Compound  Space group  Theory  Estimated band gap [eV]
hexagonal La₂Pd₈TiZn₂₃  #191  ML-r²SCAN  0.00
tetragonal La₄Sb₂SnTe  #119  ML-r2SCAN+rVV10  0.00
Sc9Co3Sn4  Pm-3m  ML-r²SCAN  0.00
tetragonal Mn₃RhSc₂Sn₄  #115  ML-r²SCAN  0.00
monoclinic Ce₂O₆Sn  #12  ML-r²SCAN  2.06
tetragonal dichromium phosphide  #139  ML-r²SCAN  0.00
orthorhombic Ca₂GeS₄Sn  #69  ML-r2SCANh  1.17
tetragonal Co₆NbTi₅  #81  ML-r²SCAN  0.00
tetragonal INa₂SbSr  #129  ML-r²SCAN  1.35
triclinic Co₃₀H₂₈N₂Si₁₆  #2  ML-r2SCAN+rVV10  0.00
monoclinic CPo₃S  #11  ML-r2SCAN+rVV10  0.00
monoclinic As₅Be₄Cs₂Pa  #5  ML-r2SCAN+rVV10  0.97